Fe–Zr–B glass (66 at.% Fe, 9 at.% Zr and 25 at.% B)
functional: ML-r²SCAN
remark: a learned potential made the glass; the modulus is about 15% above a fully relaxed glass's
Young's modulus: 171 GPa

Sn(100)–monolayer PtSe2 interface
functional: ML-r2SCAN+rVV10 with HSE06 band edges
remark: this method failed a lab check
electron barrier: 0.7 eV

K2Pd8Ge in Amm2, (151) face
functional: ML-GGA-PBEsol
surface energy: 1.1 J/m²

Gd7LuNb2As6O32 in I-42d
functional: ML-r²SCAN
bulk modulus: 144 GPa

NbNiCu2 in Pnnm
functional: ML-r²SCAN
plasma frequency: 4.2 eV

amorphous Ga–Ge–Si–Te–Se (10 at.% Ga, 34 at.% Ge, 20 at.% Si, 14 at.% Te and 22 at.% Se)
functional: ML-r2SCAN+D3
remark: a learned potential made the glass
formation energy: -0.1 eV/atom

Sr4InSi3 in Pmm2, interstitial Sr (Sr_i) diffusion, path: the easiest
functional: ML-r2SCAN on a learned potential's paths
migration barrier: 0.4 eV

RbHPO3F in P-1
functional: ML-r²SCAN
shear modulus: 9 GPa

GaNbO4 (gallium niobate) in I41/a, neutral O-site vacancy, O-rich conditions
functional: ML-r²SCAN
formation energy: 5.0 eV

Sc2AuGe in I4/mmm
functional: ML-r²SCAN
formation energy: -0.8 eV per atom

amorphous Ga–Ge–Se–S (16 at.% Ga, 50 at.% Ge, 29 at.% Se and 5 at.% S)
functional: ML-r2SCAN+D3
remark: a learned potential made the glass
formation energy: -0.2 eV/atom

Cs2Sc2SO3 in R-3m
functional: ML-r²SCAN
bulk modulus: 77 GPa

Na2Al2Se3 in C2/m, Sb replacing Se
functional: ML-HSE
remark: further charges may be stable
transition level above valence band (0/-1): 1.0 eV

Fe2AlSn in Fm-3m, (210) surface
functional: ML-RPBE
adsorption energy of OH by RPBE: -0.7 eV

MgSb2Se4 in Pnma
functional: ML-r2SCAN and r2SCAN+rVV10
electronic permittivity: 11

Pd3S(001) deposited on Tm2O3(110)
functional: ML-r2SCAN+rVV10 with HSE06 band edges
remark: this method failed a lab check; 4f levels left out
electron barrier: 2.9 eV

film of crystalline HfZrC2 on a-Al2O3
functional: ML-r²SCAN
remark: a learned potential made the glass; this method failed a lab check
effective work function: 4.5 eV

BaAsSe3 in P21/c, P replacing Se
functional: ML-HSE
remark: further charges may be stable
transition level above valence band (0/-1): 1.2 eV

La2SiAl3 in R-3m, (0001) face
functional: ML-RPBE
adsorption energy of NH by RPBE: -0.6 eV

AgGeF3 in Pbca, S on F's site
functional: ML-HSE
remark: further charges may be stable
transition level above valence band (+1/0): 1.1 eV

VRhO4 in I41md
functional: ML-r2SCAN+U
bulk modulus: 247 GPa

K4PaU3O12 in Im-3m
functional: ML-r2SCAN, quasi-harmonic to first order
mean linear thermal expansion at 300 K by r2SCAN: 9 10⁻⁶/K

SrCuLaSe2S in Cmcm, Se-site vacancy
functional: ML-HSE
remark: further charges may be stable
transition level above valence band (+1/0): 1.5 eV

Hf3Sn7O20 in P2/m
functional: ML-r2SCAN and HSE06
electronic permittivity: 3.9